ML estimates for real and hypothetical materials (not calculations)

With ML-r2SCAN+rVV10, we obtain for the PtTe–1L WSe2 interface a work per unit area to rigidly separate the interface of 0.33 J/m².
Calculations on monolayer PdSe2 on NiSi2(110) with ML-r2SCAN+rVV10 yield a work per unit area to rigidly separate the interface of 1.46 J/m².
Calculations on the Sb(0001)–1L Bi2Te3 interface with ML-r2SCAN+rVV10 yield a work per unit area to rigidly separate the interface of 0.29 J/m².
Calculations on the Cu(111)–1L PdS2 interface with ML-r2SCAN+rVV10 yield a work per unit area to rigidly separate the interface of 1.29 J/m².